This document contains no calculations or measurements, only machine-learned estimates of what each named method would give. Some random noise has been added.

The surrogate r2SCAN result for the relaxed interfacial work of separation of an interface holding 4.9 Mg atoms per square nanometre between W(110) and α-cristobalite-type SiO2(101) (remark: not checked against measurements) is 0.1 J/m2.
In this work, the segregation energy per dopant atom for the TiAl3 (D022)/Si(001) heterointerface hosting N occupying one Si site (remark: an idealized interface) at the surrogate r2SCAN level is -3.0 eV.
With surrogate r2SCAN, the segregation energy (negative when the best interface site is more stable than a site inside the semiconductor) for In substituting for Ge at the Mo (bcc)/Ge(110) interface (remark: an idealized interface) is -1.31 eV.
Q: What is the surrogate HSE06 pair dissociation energy (energy needed to split the neutral pair into isolated neutral defects) for a pair of adjacent defects in SiGe comprising Pt at a site normally held by Si and Sc at a site normally held by Ge? A: about 2.1 eV.
The surrogate HSE06 data give the neutral-state binding energy for the Sb-on-Ge substitution adjacent to Be at a site normally held by Ge in quartz-type GeO2 as 5.0 eV.
The value we adopt for the surrogate HSE06 neutral binding energy (referenced to the two isolated neutral defects, positive if pairing is favoured) of anatase TiO2 containing the N_O substitutional defect and substitutional F on the O site as nearest neighbours is 2.43 eV.
Note that the surrogate HSE06 binding energy for a complex of the Zr interstitial and an interstitial Ni atom at nearest-neighbour separation in TiO2 (P42/mnm) (remark: all defects neutral) is -0.50 eV.
Entry for a vacant site bordered by one B and one Zn in substitutional positions in Si (Fd-3m) (remark: all defects neutral): surrogate HSE06 total binding energy = about 2.3 eV.
The short answer is that the surrogate HSE06 neutral binding energy (referenced to the two isolated neutral defects, positive if pairing is favoured) for SnO (P4/nmm) containing the Sn vacancy and one Mo atom in place of a host Sn atom as nearest neighbours is 1.29 eV.
The table lists the surrogate r2SCAN interfacial work of separation (both surfaces relaxed, impurity retained by the one that binds it more strongly) for anti-rutile-type Ti2N(101) covered first with C at 1/3 monolayer coverage and then with Ag(001) (remark: not checked against measurements) as about 1.71 J/m².
Modelling N occupying one O site as a nearest neighbour of a single Bi atom replacing O in ZrO2 (P21/c) with surrogate HSE06, one finds that the defect binding energy (pair and separate parts all uncharged, positive means bound) is 1.52 eV.
The predicted relaxed film-substrate work of separation for a layer of Au(111) on a substrate of BaO-ended cubic perovskite-type BaZrO3(001) with F at a dose of 4.5e14 cm^-2 sandwiched between them (remark: not checked against measurements), using surrogate r2SCAN, is about 0.19 J/m2.
This section concerns the interface between Cr(110) and NbB(111) (CrB structure) containing a sheet density of 9.7e14 Cr atoms per cm² (remark: this method has passed no lab check, and failed one on pairs that react), whose work of adhesion (energy per area to part the interface into relaxed surfaces, leaving the impurity where the energy is lower) in surrogate r2SCAN+rVV10 is about 4.1 J/m².
